Estimates for ideal, clean interfaces

| Compound | Method | Remark | Work of separation W_sep [J/m²] |
|---|---|---|---|
| P6/mmm LaZn5(0001) on F-43m ZnS(110) | ML-estimated r2SCAN+rVV10 | this method failed a lab check: work of separation | 1.05 |
| lithium(100) (Im-3m) grown on Zr3Al3C5(0001) (P63/mmc) | ML-estimated r2SCAN+rVV10 | - | 1.77 |
| ruthenium dioxide (101) (P42/mnm) grown on yttrium disilicide (001) (I41/amd) | ML-estimated r2SCAN+rVV10 | - | 3.54 |
| tantalum digermanide (10-10) (P6222) grown on NbGa3(101) (I4/mmm) | ML-estimated r2SCAN+rVV10 | - | 3 |
| dysprosium dihydride (110) (Fm-3m) grown on potassium selenide (111) (Fm-3m) | ML-estimated r2SCAN+rVV10 | this method failed a lab check: work of separation | 0.43 |
| CuAu(101) (P4/mmm) grown on TaNi3(010) (Pmmn) | ML-estimated r2SCAN+rVV10 | - | 3.53 |
| carbon(110) (Fd-3m) grown on Ba2HfS4(001) (I4/mmm) | ML-estimated r2SCAN+rVV10 | - | 0.91 |
| tungsten(110) bonded to wolframite-type indium tantalate (−111) | ML-estimated r2SCAN+rVV10 | this method failed a lab check: a work of adhesion's change between two substrates | 2.08 |
| Pm-3m ThTe(110) on Pbcn CaNb2O6(100) | ML-estimated r2SCAN+rVV10 | this method failed a lab check: work of separation | 1.36 |
| P-3m1 PtS2(0001) on Fm-3m Cs2ZrCl6(111) | ML-estimated r2SCAN+rVV10 | - | 0.27 |
| I4/mmm Tb2O2Te(103) on Pnma Sb2Se3(101) | ML-estimated r2SCAN+rVV10 | - | 0.52 |
| cobalt(0001) (P63/mmc) grown on molybdenum monocarbide (11-20) (P-6m2) | ML-estimated r2SCAN+rVV10 | - | 4.18 |